Surrogate-model predictions

Zr on Hf's site next to interstitial H in HfO2 (Pca21) was studied in estimated HSE06, where its binding energy (positive if they attract) (between neutral defects) equals 0.1 eV.